Output of a DFT surrogate for known or invented materials (not simulated directly).

NiSO$_{3}$ in No. 2, 300 K by ML-r2SCAN+U -> lattice thermal conductivity without isotope scattering 4.2 W/mK
Ga$_{7}$CoSi$_{8}$O$_{28}$ in No. 1, 300 K by ML-r2SCAN -> lattice thermal conductivity without isotope scattering 8.1 W/mK
MoLu$_{6}$O$_{12}$ in No. 36, temperature: 300 by ML-r2SCAN -> directionally averaged lattice thermal conductivity κ$_{l}$ at 300 K for a monoisotopic composition (Peierls–Boltzmann equation, r2SCAN) 2.59 W/mK
Mg3In2Se6 in C2, temperature: 300 by ML-r2SCAN -> directionally averaged lattice thermal conductivity κ$_{l}$ at 300 K for a monoisotopic composition (Peierls–Boltzmann equation, r2SCAN) 4.3 W/mK
DyK$_{3}$P$_{2}$ in No. 164 by ML-r2SCAN -> directionally averaged lattice thermal conductivity κ$_{l}$ at 300 K for a monoisotopic composition (Peierls–Boltzmann equation, r2SCAN) 1.30 W/mK
Hf$_{2}$CuO$_{5}$ in No. 8 by ML-r2SCAN -> directionally averaged lattice thermal conductivity κ$_{l}$ at 300 K for a monoisotopic composition (Peierls–Boltzmann equation, r2SCAN) 5.0 W/mK
Bi$_{2}$Gd$_{4}$O$_{9}$ in No. 1 by ML-r2SCAN -> directionally averaged lattice thermal conductivity κ$_{l}$ at 300 K for a monoisotopic composition (Peierls–Boltzmann equation, r2SCAN) 1.78 W/mK
Ag$_{2}$SrGeS$_{4}$ in No. 14 by ML-r2SCAN+rVV10 -> directionally averaged lattice thermal conductivity κ$_{l}$ at 300 K for a monoisotopic composition (Peierls–Boltzmann equation, r2SCAN) 0.52 W/mK
CsLiNpO3 in Cmcm, at 300 K by ML-r2SCAN -> lattice thermal conductivity without isotope scattering 4.0 W/mK
Mg$_{2}$SrO$_{3}$ in No. 71, 300 K by ML-r2SCAN -> lattice thermal conductivity without isotope scattering 10.7 W/mK
Sc$_{2}$O$_{2}$S in No. 164, temperature: 300 by ML-r2SCAN+rVV10 -> directionally averaged lattice thermal conductivity κ$_{l}$ at 300 K for a monoisotopic composition (Peierls–Boltzmann equation, r2SCAN) 16.4 W/mK
ZnFeSnO4 in P4122, at 300 K by ML-r2SCAN+U -> lattice thermal conductivity without isotope scattering 10.7 W/mK
Y3Sc2Al5S15 in P21/c, temperature: 300 by ML-r2SCAN+rVV10 -> directionally averaged lattice thermal conductivity κ$_{l}$ at 300 K for a monoisotopic composition (Peierls–Boltzmann equation, r2SCAN) 1.43 W/mK
Fe$_{2}$CoTeSe$_{2}$ in No. 115 by ML-r2SCAN+rVV10 -> directionally averaged lattice thermal conductivity κ$_{l}$ at 300 K for a monoisotopic composition (Peierls–Boltzmann equation, r2SCAN) 7.0 W/mK
AgNiCuSr$_{5}$O$_{7}$ in No. 14, 300 K by ML-r2SCAN -> lattice thermal conductivity without isotope scattering 2.60 W/mK
InCrSe3 in Pnma, at 300 K by ML-r2SCAN+rVV10 -> lattice thermal conductivity without isotope scattering 6.2 W/mK
FeAsP in P21/c, at 300 K by ML-r2SCAN -> lattice thermal conductivity without isotope scattering 35 W/mK
Cd$_{2}$HgSeS$_{2}$ in No. 156, 300 K by ML-r2SCAN+rVV10 -> lattice thermal conductivity without isotope scattering 1.34 W/mK
Al$_{6}$YLaSe$_{8}$ in No. 2, 300 K by ML-r2SCAN+rVV10 -> lattice thermal conductivity without isotope scattering 1.89 W/mK
K$_{3}$AsSe$_{4}$ in No. 62 by ML-r2SCAN -> directionally averaged lattice thermal conductivity κ$_{l}$ at 300 K for a monoisotopic composition (Peierls–Boltzmann equation, r2SCAN) 0.38 W/mK
SnRbAgSiTe$_{4}$ in No. 14, temperature: 300 by ML-r2SCAN+rVV10 -> directionally averaged lattice thermal conductivity κ$_{l}$ at 300 K for a monoisotopic composition (Peierls–Boltzmann equation, r2SCAN) 0.273 W/mK
Mg$_{2}$RaO$_{3}$ in No. 71 by ML-r2SCAN -> directionally averaged lattice thermal conductivity κ$_{l}$ at 300 K for a monoisotopic composition (Peierls–Boltzmann equation, r2SCAN) 7.7 W/mK
AlMg$_{2}$NaS$_{4}$ in No. 121, temperature: 300 by ML-r2SCAN -> directionally averaged lattice thermal conductivity κ$_{l}$ at 300 K for a monoisotopic composition (Peierls–Boltzmann equation, r2SCAN) 8.1 W/mK
Sc$_{2}$TeSe$_{2}$ in No. 71 by ML-r2SCAN+rVV10 -> directionally averaged lattice thermal conductivity κ$_{l}$ at 300 K for a monoisotopic composition (Peierls–Boltzmann equation, r2SCAN) 6.4 W/mK